Estimates, from a fitted model

For each compound: ML-estimated elastic constant C11 [GPa]; ML-estimated Young modulus [GPa]
Fe0.3Rh1.7 364 334
Yb3Si0.92Ge0.08 62 51
PbMg0.13Nb0.87O3 (Pm-3m) 180 131
La0.02Zr0.98 137 95
CrGe2 211 206
Rb2AgBiBr6 40.1 21.6
Ni54Mn23Al16.1Se6.9 188 159
MnCoAu 168 139